Rough figures, taken from calculations and perturbed at random

{"formula": "baddeleyite-type HfO2", "case": "v_{O}-Sc_{Hf} complex", "xc": "approximate HSE06", "binding energy (positive if they attract) (Sc_Hf(-1) + v_O(+1) → Sc_Hf–v_O(0)) [eV]": 0.38}
{"formula": "GaN", "case": "Fe_{Ga}-Be_{Ga} complex", "xc": "approximate HSE06", "binding energy (positive if they attract) (Be_Ga(0) + Fe_Ga(0) → Be_Ga–Fe_Ga(0)) [eV]": 0.35}
{"formula": "4H-SiC", "sg": "P63mc", "case": "F on C's site next to Ti on Si's site", "xc": "approximate HSE06", "binding energy (positive if they attract) (Fermi level at the valence band's top) [eV]": 0.75}